compound & space group & theory & maximum TSM electromechanical coupling k² [%] \\
\hline
Pb3(PO4)F3 & P1, no. 1 & ML-DFT-r2SCAN & 16.3 \\
CaGa2SiS6 & P1, no. 1 & ML-DFT-r2SCAN & 8.5 \\
AgMnAlTe3 (silver manganese aluminum telluride) & C2, no. 5 & ML-r²SCAN+rVV10 and PBEsol+U & 0.4 \\
MnHGeO6 & P4_2nm, no. 102 & ML-r²SCAN+U and HSE06 & 0.2 \\
Ra4Sr2Mg3Sb2As4 & Fmm2, no. 42 & ML-DFT-r2SCAN & 1.3 \\
Li2GaScTe4 (lithium gallium scandium telluride) & I-4, no. 82 & ML-r²SCAN+rVV10 and r²SCAN & 1.1 \\
Ce3As4 (cerium arsenide) & I-43d, no. 220 & ML-r²SCAN+rVV10 and r²SCAN & 0.7 \\
CaHgTe2 (calcium mercury telluride) & I-42d, no. 122 & ML-r²SCAN+rVV10 and r²SCAN & 7.1 \\
MgPr2VO6 & P1 & ML-r²SCAN+U and HSE06 & 6.5 \\
Li7Ga7SiTe14S2 & I-42d & ML-r²SCAN+rVV10 and r²SCAN & 0.5 \\
ordered CaTe0.25S0.75 & Cm, no. 8 & ML-r²SCAN+rVV10 and r²SCAN & 12.3 \\
BeIn2Se3O & P1, no. 1 & ML-r²SCAN+rVV10 and r²SCAN & 3.3 \\
Lu5Ga11O24 (lutetium gallium oxide) & P1, no. 1 & ML-DFT-r2SCAN & 0.7 \\
Sr2Li3CaP3 & Amm2 & ML-DFT-r2SCAN & 1.0 \\
ordered Al0.75Ga0.25As0.8P0.2 & Pm, no. 6 & ML-DFT-r2SCAN & 0.1 \\
Li4AcMg2Ga7Te16 & P21 & ML-r²SCAN+rVV10 and r²SCAN & 0.3 \\